| crystal | theory | remark | gravimetric density [g/cm3] |
|---|---|---|---|
| Hf-Ta-Al-O glass (cation ratio Hf:Ta:Al = 64:23:13) | ML-r2SCAN+rVV10 | a learned potential made the glass | 8.52 |
| amorphous Zn38Si28In18W16 oxide | ML-r2SCAN+rVV10 | a learned potential made the glass | 5.14 |
| glassy iron-tantalum-boron (62 at.% Fe, 18 at.% Ta and 20 at.% B) | ML-r2SCAN meta-GGA | a learned potential made the glass | 9.97 |
| amorphous Mo55Zr36Co9 | ML-r2SCAN meta-GGA | a learned potential made the glass | 8.41 |
| germanium-silicon-tellurium-sulfur glass (27 at.% Ge, 22 at.% Si, 39 at.% Te and 12 at.% S) | ML-r2SCAN+rVV10 | a learned potential made the glass | 4.38 |
| amorphous La48Al34Hf9Si9 oxide | ML-r2SCAN+rVV10 | a learned potential made the glass | 5.40 |
| amorphous Si55Mg34Y11 oxide | ML-r2SCAN+rVV10 | a learned potential made the glass | 2.99 |
| Al-Zr-Bi-Ga-O glass (cation ratio Al:Zr:Bi:Ga = 41:26:26:7) | ML-r2SCAN+rVV10 | a learned potential made the glass | 5.71 |
| amorphous Te76Ag12In12 oxide | ML-r2SCAN+rVV10 | a learned potential made the glass | 5.84 |
| amorphous Ga31Sb20Se49 | ML-r2SCAN+rVV10 | a learned potential made the glass | 5.11 |
| gallium-silicon-selenium glass (13 at.% Ga, 44 at.% Si and 43 at.% Se) | ML-r2SCAN+rVV10 | a learned potential made the glass | 3.65 |
| amorphous Al91Zr9 oxide | ML-r2SCAN+rVV10 | a learned potential made the glass | 3.44 |
| Al19.3Hf19.3O49.1N12.3 glass | ML-r2SCAN+rVV10 | a learned potential made the glass | 6.96 |
| indium-tellurium-selenium glass (15 at.% In, 72 at.% Te and 13 at.% Se) | ML-r2SCAN+rVV10 | a learned potential made the glass | 5.69 |
| gallium-germanium-tellurium glass (10 at.% Ga, 54 at.% Ge and 36 at.% Te) | ML-r2SCAN+rVV10 | a learned potential made the glass | 5.41 |
| Hf17.9Nb10.6Si4.4La3.7O36.8N26.6 glass | ML-r2SCAN+rVV10 | a learned potential made the glass | 7.40 |
| Zn/P-doped Ga2O3 glass (10 cation % Zn and 8 cation % P) | ML-r2SCAN+rVV10 | a learned potential made the glass | 4.91 |
| glassy nickel-gold-zirconium (53 at.% Ni, 26 at.% Au and 21 at.% Zr) | ML-r2SCAN meta-GGA | a learned potential made the glass | 11.39 |
| W/Mg-doped SiO2 glass (19 cation % W and 3 cation % Mg) | ML-r2SCAN+rVV10 | a learned potential made the glass | 3.08 |
| amorphous Nb46Te45Ta9 oxide | ML-r2SCAN+rVV10 | a learned potential made the glass | 5.17 |
| germanium-arsenic-selenium glass (38 at.% Ge, 23 at.% As and 39 at.% Se) | ML-r2SCAN+rVV10 | a learned potential made the glass | 4.72 |
| Al-Si-Ge-B-O glass (cation ratio Al:Si:Ge:B = 39:31:24:6) | ML-r2SCAN+rVV10 | a learned potential made the glass | 2.93 |
| amorphous Hf81Al11Co8 oxynitride with 22% N | ML-r2SCAN+rVV10 | a learned potential made the glass | 9.05 |
| titanium-arsenic-tellurium-selenium glass (45 at.% Ti, 13 at.% As, 12 at.% Te and 30 at.% Se) | ML-r2SCAN+rVV10 | a learned potential made the glass | 4.95 |
| germanium-tellurium-selenium glass (23 at.% Ge, 54 at.% Te and 23 at.% Se) | ML-r2SCAN+rVV10 | a learned potential made the glass | 5.06 |
| glassy zirconium-tungsten-boron (58 at.% Zr, 25 at.% W and 17 at.% B) | ML-r2SCAN meta-GGA | a learned potential made the glass | 9.03 |
| germanium-tellurium-sulfur glass (32 at.% Ge, 42 at.% Te and 26 at.% S) | ML-r2SCAN+rVV10 | a learned potential made the glass | 4.53 |
| amorphous Si76La24 oxynitride with 55% N | ML-r2SCAN+rVV10 | a learned potential made the glass | 3.93 |
| tungsten-titanium-nitrogen glass (42 at.% W, 19 at.% Ti and 39 at.% N) | ML-r2SCAN meta-GGA | a learned potential made the glass | 12.27 |
| amorphous Co60Ta19Al21 | ML-r2SCAN meta-GGA | a learned potential made the glass | 9.86 |
| amorphous Ge64Ta20Li16 oxide | ML-r2SCAN+rVV10 | a learned potential made the glass | 4.78 |
| Hf-Ge-Zn-O glass (cation ratio Hf:Ge:Zn = 52:39:9) | ML-r2SCAN+rVV10 | a learned potential made the glass | 7.09 |